## cubic BaSnO3(100) on cubic SnTe(100)
ML-r²SCAN+rVV10 results
remark: this method failed a lab check
work of separation: 0.92 J/m²

## Ti24InSn2O3 [Pmmm]
ML-r2SCAN results
plasma frequency: 1.75 eV

## Ti2BaO5 [Pnma], Co_Ba
ML-r²SCAN with HSE06 band edges results
remark: further charges may be stable
transition level above valence band (+1/0): 1.65 eV

## RbNd(SO4)2 [P-1], (001) surface
an ML model of the study of adsorption in HSE06+D4 (starting from r²SCAN's structures) results
adsorption energy of H2O by HSE06+D4: -0.94 eV